crystal; functional; remark; hole barrier from the first layer into the second [eV]
interface of β-(AlxGa1−x)2O3 (x = 0.75) with β-Ga2O3 grown on β-AlGaO3(001); an ML model of a dielectric-dependent hybrid+SOC; this method failed a lab check; -0.3
Ba0.5Sr0.5TiO3/PbHfO3 on SrTiO3(001); an ML model of a dielectric-dependent hybrid+SOC; this method failed a lab check; -0.5
SrZrO3/La0.5Y0.5LuO3 on Ba0.5Ca0.5HfO3(001); an ML model of a dielectric-dependent hybrid+SOC; this method failed a lab check; -1.0
LaAl0.5In0.5O3/AgNbO3 on Sr0.5Pb0.5Hf0.25Sn0.75O3(001); an ML model of a dielectric-dependent hybrid+SOC; this method failed a lab check; -0.9